Surrogate-model predictions

surrogate r2SCAN+rVV10 run on tetragonal copper indium sulfide (101) covered by monoclinic zirconium tritelluride (001) (remark: this method failed a lab check: work of separation) finished: ideal work of separation = 0.32 J/m²
surrogate r2SCAN+rVV10 run on rhombohedral Ca2PI (10-14) covered by orthorhombic silicon disulfide (010) finished: ideal work of separation = 0.23 J/m²